Estimated by a model fitted to DFT

| formula | space group | case | theory | result |
|---|---|---|---|---|
| anatase TiO2 | - | tin in place of one titanium atom paired with tantalum replacing a titanium atom | ML-predicted HSE06 | binding energy for Sn_Ti(0) + Ta_Ti(+1) → Sn_Ti–Ta_Ti(+1) -0.04 eV |
| zinc-blende GaP | - | Zn_Ga substitutional defect paired with a single Li atom replacing Ga at nearest-neighbour distance | estimated HSE06 | binding energy for E_F pinned at the valence band's top 0.36 eV |
| monoclinic ZrO2 | P21/c | Ni on Zr's site next to S on O's site | ML-HSE06 | binding energy (positive if they attract) (Ni_Zr(-2) + S_O(+2) → Ni_Zr–S_O(0)) 2.47 eV |
| monoclinic HfO2 | - | complex of substitutional molybdenum on the hafnium sublattice and strontium in place of one hafnium atom | ML-HSE06 | complex binding energy for total charge -3 -0.34 eV |
| zinc-blende CdTe | - | Zr_Cd substitution next to the tellurium vacancy | surrogate HSE06 | charge-neutral pair binding energy 0.56 eV |
| bixbyite Y2O3 | - | nearest-neighbor pair of a Nb atom occupying an Y site and As on the O site | ML-estimated HSE06 | binding energy of the complex formed via As_O(-1) + Nb_Y(+1) → As_O–Nb_Y(0) 1.27 eV |
| rock-salt MgO | - | Ge_Mg-N_i complex | estimated HSE06 | binding energy (positive if they attract) (Ge_Mg(-1) + N_i(-1) → Ge_Mg–N_i(-2)) 0.54 eV |
| argutite (GeO2) | - | nearest-neighbor pair of an extra, interstitial iron atom and tellurium substituting for oxygen | ML-predicted HSE06 | neutral-state association energy 0.4 eV |
| zinc-blende GaAs | - | Cu on Ga's site next to Zr on Ga's site | surrogate HSE06 | association energy for Cu_Ga(-2) + Zr_Ga(+1) → Cu_Ga–Zr_Ga(-1) 0.64 eV |
| 2H-WSe2 | - | Sr atom occupying a W site beside C substituting for Se | ML-estimated HSE06 | defect-pair binding energy for C_Se(0) + Sr_W(+1) → C_Se–Sr_W(+1) 1.36 eV |
| bixbyite In2O3 | - | Ta in place of one In atom paired with an In interstitial | ML-HSE06 | energy released by the reaction Ta_In(+2) + In_i(+1) + e⁻ → Ta_In–In_i(+2) -0.13 eV |
| α-Al2O3 | R-3c | complex of titanium substituting for aluminum and a lithium interstitial | ML-HSE06 | neutral-state association energy 2.76 eV |
| 4H-SiC | - | F interstitial immediately neighbouring a vacancy left by a missing C atom | surrogate HSE06 | binding energy associated with v_C(+2) + F_i(+1) → v_C–F_i(+3) 1.88 eV |
| diamond cubic Si | Fd-3m | Co_i-N_i complex | ML-estimated HSE06 | binding energy of the neutral pair 1.79 eV |
| wurtzite ZnO | P63mc | nearest-neighbour configuration of Si at a site normally held by Zn and Cl substituting for O | surrogate HSE06 | binding energy (positive if they attract) (Cl_O(+1) + Si_Zn(+2) → Cl_O–Si_Zn(+3)) -1.72 eV |
| molybdenite (MoS2) | P63/mmc | nearest-neighbour pair of Na on the Mo sublattice and the Mo vacancy | ML-predicted HSE06 | energy gain upon Na_Mo(-2) + v_Mo(-1) → Na_Mo–v_Mo(-3) 1.41 eV |
| tetragonal SrTiO3 | - | nearest-neighbour pair of C at a site normally held by Sr and one Al atom in place of a host Ti atom | estimated HSE06 | binding energy of the pair in charge state +1 0.35 eV |
| cubic AlAs | - | nearest-neighbour configuration of substitutional Fe on the Al site and Fe on the Al sublattice | ML-estimated HSE06 | neutral complex dissociation energy 0.23 eV |
| InGaZnO4 | P2/m | La replacing a Ga atom paired with W replacing an In atom, an ordered alloy | ML-estimated HSE06 | complex binding energy, La_Ga(0) + W_In(+2) → La_Ga–W_In(+2) 0.18 eV |
| orthorhombic Si2N2O | - | Ga on N's site next to Sb on Si's site | estimated HSE06 | binding energy with the Fermi level at the valence band's top -0.26 eV |
| zinc-blende ZnS | - | complex of C on the Zn site and a Na atom at an interstitial site | ML-estimated HSE06 | complex binding energy with E_F at the conduction band's bottom 1.62 eV |
| CuAu-I ordered InGaAs2 | - | Ca on In's site next to Na on In's site, an ordered alloy | ML-HSE06 | association energy for Ca_In(-1) + Na_In(-2) → Ca_In–Na_In(-3) -0.63 eV |
| zinc-blende InP | - | Cu on In's site next to La on In's site | ML-predicted HSE06 | pair binding energy for a Fermi level at the conduction band's bottom 0.13 eV |
| rhombohedral LaAlO3 | - | Sb_Al substitution next to silicon on the aluminum site | ML-predicted HSE06 | stabilization energy of the pair in Sb_Al(0) + Si_Al(+1) → Sb_Al–Si_Al(+1) 0.16 eV |
| wurtzite AlN | P63mc | nearest-neighbor pair of S substituting for N and P on the N site | estimated HSE06 | fixed-charge binding energy for P_N(+1) + S_N(+1) → P_N–S_N(+2) -0.32 eV |
| hafnon, HfSiO4 | - | nearest-neighbour configuration of an extra Na atom between lattice sites and Al on the Hf sublattice | estimated HSE06 | reaction energy gain for Al_Hf(0) + Na_i(+1) → Al_Hf–Na_i(+1) 0.67 eV |
| wurtzite GaN | - | extra N atom between lattice sites in the first coordination shell of Cd at a site normally held by Ga | estimated HSE06 | binding energy of the complex formed via Cd_Ga(0) + N_i(+1) → Cd_Ga–N_i(+1) 1.33 eV |
| tetragonal rutile SnO2 | - | 1NN complex of the Ga-on-Sn substitution with the Mn_i defect | estimated HSE06 | binding energy associated with Ga_Sn(-1) + Mn_i(+1) → Ga_Sn–Mn_i(0) 1.03 eV |
| α-quartz SiO2 | P3221 | Ga on Si's site next to Sn on Si's site | ML-predicted HSE06 | binding energy (positive if they attract) (Fermi level at mid-gap) -0.05 eV |
| β-Si3N4 | P63/m | single Ti atom replacing Si adjacent to the Sc_Si substitutional defect | ML-estimated HSE06 | binding energy for all-neutral constituents 0.17 eV |
| zinc-blende SiGe | - | nearest-neighbour configuration of the N-on-Si substitution and the Sn-on-Ge substitution, an ordered alloy | estimated HSE06 | binding energy in the neutral charge state 0.45 eV |
| monoclinic Ga2O3 | - | one La atom in place of a host Ga atom with the Co_i defect as its nearest neighbour | ML-predicted HSE06 | binding energy associated with La_Ga(0) + Co_i(+2) → La_Ga–Co_i(+2) 0.02 eV |